{"formula": "Li2SrBr4", "sg": "Pnma", "xc": "ML-r2SCAN", "Debye velocity [km s⁻¹]": 2.02}
{"formula": "InCu2Y2", "sg": "P4/mbm", "xc": "ML-r2SCAN", "Debye velocity [km s⁻¹]": 2.52}